| formula | method | remark | work of separation per unit area [J/m2] |
|---|---|---|---|
| R-3m Sb₂Te₃ (0001)/Fm-3m TaN (100) interface, fit 2 | ML-r²SCAN+rVV10 | this method failed a lab check | 0.9 |
| R-3m MgAl₂Se₄ (0001)/R-3m RbYS₂ (0001) interface | ML-r²SCAN+rVV10 | this method failed a lab check | 0.2 |
| Fm-3m ScAs (100)/F-43m SrS (100) interface | ML-r²SCAN+rVV10 | this method failed a lab check | 0.6 |
| R-3m RbPrSe2(0001) on P42/mnm ZnF2(110) | ML-r²SCAN+rVV10 | this method failed a lab check | 0.3 |